ML estimates for known or invented materials (not calculations)

At the ML-r²SCAN level, PdNi3Sr2Ge4 (P-4m2, No. 115) shows an E_coh of 4.24 eV/atom.